# ML estimates for known or invented materials

Calculations on AuCrO<sub>2</sub> [P6<sub>3</sub>/mmc, hexagonal] (absolute temperature 300 K) with ML-r2SCAN yield an isotopically pure κ<sub>ph</sub> of 58 W m⁻¹ K⁻¹.
Calculations on Cd3BeAl8O16 [P63mc] (at 300 K) with ML-r2SCAN yield an isotopically pure κ<sub>ph</sub> of 9.9 W m⁻¹ K⁻¹.
Calculations on Ba2Tb(BO3)2I [P21/m] (at 300 K) with ML-r2SCAN yield an isotopically pure κ<sub>ph</sub> of 1.28 W m⁻¹ K⁻¹.
With ML-r2SCAN, we obtain for NaCuSb<sub>2</sub> [Pna2<sub>1</sub>, orthorhombic] (temperature: 300) an isotope-pure κ<sub>ph</sub> at T = 300 K, averaged over directions (BTE, r2SCAN) of 1.01 W m⁻¹ K⁻¹.
Calculations on HgZnSeS [P-42m, tetragonal] with ML-r²SCAN+rVV10 yield an isotope-pure κ<sub>ph</sub> at T = 300 K, averaged over directions (BTE, r2SCAN) of 1.24 W m⁻¹ K⁻¹.
Calculations on CuMg<sub>2</sub>InSe<sub>4</sub> [I-42m, tetragonal] with ML-r2SCAN yield an isotope-pure κ<sub>ph</sub> at T = 300 K, averaged over directions (BTE, r2SCAN) of 6.7 W m⁻¹ K⁻¹.
With ML-r2SCAN, we obtain for MgAl<sub>6</sub>O<sub>4</sub>N<sub>4</sub> [C2/c, monoclinic] (temperature: 300) an isotope-pure κ<sub>ph</sub> at T = 300 K, averaged over directions (BTE, r2SCAN) of 43 W m⁻¹ K⁻¹.
Calculations on SrCa<sub>26</sub>(O<sub>2</sub>)<sub>27</sub> [I4/mmm, tetragonal] (absolute temperature 300 K) with ML-r2SCAN yield an isotopically pure κ<sub>ph</sub> of 4.6 W m⁻¹ K⁻¹.
Calculations on Zr<sub>7</sub>Mo<sub>16</sub>SiO<sub>64</sub> [C2/m, monoclinic] (absolute temperature 300 K) with ML-r2SCAN yield an isotopically pure κ<sub>ph</sub> of 1.19 W m⁻¹ K⁻¹.
Calculations on NaSr<sub>3</sub>Ca<sub>6</sub>B<sub>6</sub>N<sub>18</sub> [Cc, monoclinic] with ML-r2SCAN yield an isotope-pure κ<sub>ph</sub> at T = 300 K, averaged over directions (BTE, r2SCAN) of 1.97 W m⁻¹ K⁻¹.
With ML-r²SCAN+U, we obtain for Ra<sub>3</sub>MnZr<sub>2</sub>O<sub>9</sub> [P-3m1, trigonal] (absolute temperature 300 K) an isotopically pure κ<sub>ph</sub> of 7.0 W m⁻¹ K⁻¹.
With ML-r²SCAN+rVV10, we obtain for C10H8N14O10 [P-1] (at 300 K) an isotopically pure κ<sub>ph</sub> of 1.97 W m⁻¹ K⁻¹.
Calculations on Sr4Al6O12Se [I-43m] with ML-r2SCAN yield an isotope-pure κ<sub>ph</sub> at T = 300 K, averaged over directions (BTE, r2SCAN) of 1.73 W m⁻¹ K⁻¹.
With ML-r²SCAN+U, we obtain for V<sub>3</sub>CoO<sub>3</sub>F<sub>11</sub> [P-1, triclinic] (absolute temperature 300 K) an isotopically pure κ<sub>ph</sub> of 1.92 W m⁻¹ K⁻¹.
With ML-r2SCAN, we obtain for K<sub>7</sub>CaY<sub>2</sub>B<sub>15</sub>O<sub>30</sub> [R32, rhombohedral] an isotope-pure κ<sub>ph</sub> at T = 300 K, averaged over directions (BTE, r2SCAN) of 0.91 W m⁻¹ K⁻¹.
With ML-r²SCAN+U, we obtain for Ag<sub>2</sub>RaMnV<sub>2</sub>O<sub>8</sub> [P-3, trigonal] (absolute temperature 300 K) an isotopically pure κ<sub>ph</sub> of 1.35 W m⁻¹ K⁻¹.
Calculations on clinopyroxene manganese metagermanate (absolute temperature 300 K) with ML-r²SCAN+U yield an isotopically pure κ<sub>ph</sub> of 5.6 W m⁻¹ K⁻¹.
Calculations on AgCdGaS<sub>3</sub> [Cc, monoclinic] (temperature: 300) with ML-r²SCAN+rVV10 yield an isotope-pure κ<sub>ph</sub> at T = 300 K, averaged over directions (BTE, r2SCAN) of 1.09 W m⁻¹ K⁻¹.
With ML-r²SCAN+rVV10, we obtain for Li5YSe2S2 [P-3m1] (at 300 K) an isotopically pure κ<sub>ph</sub> of 4.6 W m⁻¹ K⁻¹.
Calculations on K2Gd3Bi9PtO20 [P1] (at 300 K) with ML-r2SCAN yield an isotopically pure κ<sub>ph</sub> of 1.27 W m⁻¹ K⁻¹.
Calculations on Zr8V8Cl7O32F [C2/m] (at 300 K) with ML-r2SCAN yield an isotopically pure κ<sub>ph</sub> of 2.09 W m⁻¹ K⁻¹.
With ML-r²SCAN+rVV10, we obtain for Na6SrTeS3 [Fm-3m] (at 300 K) an isotopically pure κ<sub>ph</sub> of 2.31 W m⁻¹ K⁻¹.
With ML-r²SCAN+rVV10, we obtain for ScAl<sub>3</sub>As<sub>4</sub> [P-43m, cubic] (temperature: 300) an isotope-pure κ<sub>ph</sub> at T = 300 K, averaged over directions (BTE, r2SCAN) of 25.0 W m⁻¹ K⁻¹.
With ML-r²SCAN+U, we obtain for ferric arsenate (FeAsO<sub>4</sub>) [P2<sub>1</sub>/c, monoclinic] (absolute temperature 300 K) an isotopically pure κ<sub>ph</sub> of 4.1 W m⁻¹ K⁻¹.
Calculations on MgAl<sub>2</sub>SiP<sub>4</sub> [I-4, tetragonal] (absolute temperature 300 K) with ML-r²SCAN+rVV10 yield an isotopically pure κ<sub>ph</sub> of 38 W m⁻¹ K⁻¹.
With ML-r2SCAN, we obtain for HgAl<sub>2</sub>S<sub>4</sub> [I-4, tetragonal] (absolute temperature 300 K) an isotopically pure κ<sub>ph</sub> of 2.60 W m⁻¹ K⁻¹.
Calculations on MnS<sub>2</sub>O<sub>7</sub> [P2<sub>1</sub>/c, monoclinic] (absolute temperature 300 K) with ML-r2SCAN yield an isotopically pure κ<sub>ph</sub> of 1.29 W m⁻¹ K⁻¹.
With ML-r²SCAN+rVV10, we obtain for In6CuAgSe10 [P21/c] (at 300 K) an isotopically pure κ<sub>ph</sub> of 0.70 W m⁻¹ K⁻¹.
With ML-r²SCAN+rVV10, we obtain for Mn2HgSnTeSe3 [Cm] (at 300 K) an isotopically pure κ<sub>ph</sub> of 0.63 W m⁻¹ K⁻¹.
Calculations on Zn<sub>2</sub>Mg(BO<sub>3</sub>)<sub>2</sub> [C2/m, monoclinic] (absolute temperature 300 K) with ML-r2SCAN yield an isotopically pure κ<sub>ph</sub> of 6.4 W m⁻¹ K⁻¹.
Calculations on MgMoVF<sub>6</sub> [P4<sub>2</sub>nm, tetragonal] (absolute temperature 300 K) with ML-r²SCAN+U yield an isotopically pure κ<sub>ph</sub> of 8.2 W m⁻¹ K⁻¹.
With ML-r²SCAN+rVV10, we obtain for K<sub>2</sub>Tl<sub>2</sub>PdSn<sub>2</sub>Te<sub>9</sub> [P4<sub>2</sub>/mcm, tetragonal] an isotope-pure κ<sub>ph</sub> at T = 300 K, averaged over directions (BTE, r2SCAN) of 0.34 W m⁻¹ K⁻¹.